Machine-learning estimates, not calculations

* m-hafnium oxide, Ti-Te pair (TiHf–TeO): surrogate HSE06 (remark: shallow levels aren't counted) acceptor ionization energy (0/−) 3.89 eV